| formula | symmetry | method | result |
|---|---|---|---|
| monoclinic Lu2Te4O11 | C2/c | ML-DFT-r2SCAN | hole mass 2.45 m_e |
| KInP2 | P21 | ML-r2SCAN+rVV10 | hole mass 1.10 m_e |
| Sr2ZrSe4 | Pbam | ML-r2SCAN+rVV10 | hole mass 0.68 m_e |
| orthorhombic Cu2SnGeTe2Se2 | I2_12_12_1 | ML-HSE06 with spin-orbit coupling where it matters, averaged at 300 K, over all directions | mean hole mass in HSE06 0.37 mₑ |
| triclinic Ge15H11BrO | P-1 | ML-r2SCAN+rVV10 | hole mass 0.92 m_e |
| triclinic K2Tl7InCl10 | P1 | ML-r2SCAN+rVV10 | hole mass 1.41 m_e |
| Cs3Li2PuCl9 | P-3m1 | ML-r2SCAN+rVV10 | hole mass 3.6 m_e |
| monoclinic Rb2Cs4Zn2O5 | C2/m | ML-DFT-r2SCAN | hole mass 13.4 m_e |
| cubic Cu2MgO4 | Fd-3m | ML-r2SCAN+U | hole mass 3.12 m_e |
| orthorhombic Ba2LaSr2IrO7 | Pmmm | ML-r2SCAN+U | hole mass 2.73 m_e |
| orthorhombic SrCa2MoN4 | Pmn2_1 | ML-DFT-r2SCAN | hole mass 3.4 m_e |
| cubic K2Sr2(CO3)3 | I2_13 | ML-DFT-r2SCAN | hole mass 12.9 m_e |
| tetragonal Re3NiHg2Pb3O16 | I4_1/a | ML-r2SCAN+U | hole mass 5.0 m_e |
| Ba5SiSb2 | Pnma | ML-r2SCAN+rVV10 | hole mass 1.45 m_e |
| orthorhombic Cs2Sr2Ac2SiO8 | Pbcn | ML-r2SCAN, without spin-orbit coupling, averaged at 300 K, over all directions | mean hole mass 4.5 mₑ |
| monoclinic KTaOBr4 | P2_1 | ML-r2SCAN+rVV10 | hole mass 2.68 m_e |
| triclinic MoS4O4F6 | P-1 | ML-r2SCAN+U+rVV10 | hole mass 10.7 m_e |
| orthorhombic Ba5GeSb2 | Pnma | ML-r2SCAN+rVV10 | hole mass 1.33 m_e |
| hexagonal NdYNiSbP7 | P6_3/mmc | ML-r2SCAN+rVV10 | hole mass 0.53 m_e |
| Na3Mn2Co3F13 | Pnma | ML-r2SCAN+U | hole mass 17.0 m_e |
| BiIrS | P213 | ML-HSE06 with spin-orbit coupling where it matters, averaged at 300 K, over all directions | mean hole mass in HSE06 0.40 mₑ |
| tetragonal CsNa2PSe4 | I-42m | ML-r2SCAN+rVV10 | hole mass 1.90 m_e |
| hexagonal RaP2O6 | P6_3/mcm | ML-DFT-r2SCAN | hole mass 1.75 m_e |
| C6H5IO | I212121 | ML-DFT-r2SCAN | hole mass 4.6 m_e |